{"formula": "Ca5Ni2O9", "sg": "P321", "xc": "ML-PBEsol+U", "remark": "without LO-TO splitting", "highest-frequency Γ mode without LO–TO splitting [cm^-1]": 647}
{"formula": "Mn2ZrSe4", "sg": "Pbam", "xc": "ML-r²SCAN+rVV10", "estimated VBM–CBM gap [eV]": 0.39}
{"formula": "WSe2 monolayer supported on ZrSiS", "xc": "ML-r²SCAN+rVV10 with HSE06 band edges", "remark": "this method failed a lab check", "n-type Schottky barrier height [eV]": 1.35}
{"formula": "U3Nb3Ga5O21", "sg": "Cm", "xc": "ML-r²SCAN+U+rVV10, with HSE06's ε∞", "εs": 23.7}
{"formula": "Mg4Te3", "sg": "Pnnm", "case": "(120) surface, from the bulk band edges", "xc": "ML-r²SCAN+rVV10", "VBM depth below vacuum [eV]": 4.15}
{"formula": "CaPd3Ni4O12", "sg": "Im-3", "xc": "ML-DFT (r2SCAN)", "modulus of elasticity in shear [GPa]": 87}
{"formula": "La2ScAl2 (301) surface", "sg": "P4/mbm", "xc": "ML-DFT (r2SCAN)", "E_ads of CO (r2SCAN) [eV]": -2.87}
{"formula": "Sc5S8", "sg": "C2/m", "xc": "ML-DFT (r2SCAN)", "bulk resistivity at room temperature [uOhm cm]": 70}
{"formula": "Mn2GeC (10-10) surface", "sg": "P63/mmc", "xc": "ML-DFT (PBEsol)", "surface formation energy [J/m^2]": 1.75}
{"formula": "Y2Ge3N4", "sg": "P-4m2", "xc": "ML-DFT (r2SCAN)", "estimated VBM–CBM gap [eV]": 0.00}
{"formula": "Sn2OIF", "sg": "P21/m", "case": "(001) surface, from the bulk band edges", "xc": "ML-DFT (r2SCAN)", "VBM depth below vacuum [eV]": 5.55}
{"formula": "LaMgP2", "sg": "P21/c", "xc": "ML-r²SCAN+rVV10", "κL (avg., isotopically pure, 300 K, r2SCAN-BTE) [W m⁻¹ K⁻¹]": 3.9}
{"formula": "Ra2GeS4", "sg": "Ama2", "xc": "ML-hybrid DFT (HSE06)", "estimated VBM–CBM gap [eV]": 3.66}
{"formula": "RhPb on Si(111)", "xc": "ML-r²SCAN with HSE06 band edges", "remark": "this method failed a lab check", "n-type Schottky barrier height [eV]": 0.59}
{"formula": "YNbO4 (yttrium orthoniobate)", "sg": "P2/c", "case": "Nb-on-Y antisite defect (Nb_Y)", "xc": "ML-hybrid DFT (HSE06)", "remark": "further charges may be stable", "(+/0) defect level above the top of the valence band [eV]": 3.92}
{"formula": "Cs3IF2", "sg": "Immm", "xc": "ML-r²SCAN+rVV10", "estimated VBM–CBM gap [eV]": 4.59}